Rough figures, taken from calculations and perturbed at random

approximate HSE06 run on silicon nitride (No. 176), Pd_i migration, β-phase, q = 0 finished: migration barrier (along [0 0 1]) = 0.32 eV
approximate r2SCAN run on LAO (No. 167), oxygen-vacancy-assisted migration of oxygen-site sulfur, rhombohedral, q = +2 finished: migration barrier (in all three dimensions) = 0.59 eV
approximate r2SCAN run on zinc sulphide (No. 216), Mn_i migration, zinc-blende, q = +2, unpaired electrons: 5 finished: migration barrier (in all three dimensions) = 0.68 eV
approximate r2SCAN run on yttria (No. 206), Na_i migration, bixbyite, q = +1 finished: migration barrier (in all three dimensions) = 0.6 eV
approximate r2SCAN run on silica (No. 154), N_i migration, α-quartz, q = -1 (remark: The lowest form's or the saddle's largest moves, in the smaller cell and then in HSE06, add up to over 0.8 Å, so HSE06's value is less sure) finished: migration barrier (in all three dimensions) = 1.65 eV
approximate r2SCAN run on zirconium silicate (No. 141), Hf_i migration, zircon-type, q = +4 finished: migration barrier (along [0 0 1]) = 1.38 eV
approximate r2SCAN run on indium phosphide (No. 216), indium-vacancy-assisted migration of indium-site scandium, zinc-blende, q = -3 finished: migration barrier (in all three dimensions) = 1.68 eV
approximate r2SCAN run on aluminum oxide (No. 12), Ta_i migration, θ-phase, q = +2, unpaired electrons: 1 finished: migration barrier (along [0 0 1]) = 1.81 eV